AgCuP2S6 [C2/c] / ML-r2SCAN / E_coh: 3.39 eV per atom
Ga₂Mo₆N₉ [P6̄2m] / ML-r2SCAN / E_coh: 5.27 eV per atom
Ca₃ZrF₁₀ [Cmcm] / ML-r2SCAN / E_coh: 5.66 eV per atom
Mg₂HgTl [P4/mmm] / ML-r2SCAN+rVV10 / E_coh: 1.88 eV per atom